The following values are all machine-learning estimates of the named functional's results, rather than calculations or measurements. Some random noise has been added.

For the nearest-neighbour pair of one O atom in place of a host Si atom and a single Ga atom replacing Ge in SiGe, the complex binding energy (sum of the two neutral formation energies minus that of the neutral pair) at the ML-estimated HSE06 level of theory is 1.5 eV.
This section concerns B at an interstitial site held at a vacancy with three Bi on neighbouring lattice sites in germanium (remark: all defects neutral), whose binding energy of the added interstitial in ML-estimated HSE06 is 2.72 eV.
Evaluating the pair binding energy (energy of the isolated neutral defects minus that of the neutral pair) for a defect pair in silicon with one Na atom in place of a host Si atom next to an extra Fe atom between lattice sites with ML-estimated HSE06 gives 2.3 eV.
Our ML-estimated HSE06 estimate of the trapping energy (energy released when the neutral cluster binds one more neutral interstitial) for a single Ni interstitial bound to the vacancy-dopant cluster In4V in Ge is 1.1 eV.
We consider a single Fe interstitial held at a single P4V defect in Si, for which the ML-estimated HSE06 sequential binding energy (energy with which the preformed neutral cluster holds one further neutral interstitial) is 3.0 eV.
For the total binding energy (fully separated minus clustered, neutral charge states throughout) of the P2CV cluster in germanium, ML-estimated HSE06 yields 3.3 eV.
Checked the ML-estimated HSE06 interstitial-to-cluster binding energy for interstitial W trapped by a single P4V defect in germanium (remark: all defects neutral) and got 3.3 eV.
The predicted attachment energy (one extra neutral interstitial joining a neutral cluster, positive if bound) for the Mn interstitial held at a monovacancy with three Sn substituted in its first shell in Ge (Fd-3m), using ML-estimated HSE06, is 2.3 eV.
